Surrogate-model predictions

At the ML-r2SCAN+rVV10 level, W5Si3(101) grown on HfMo2(111) shows an interfacial work of separation of 5.33 J m⁻².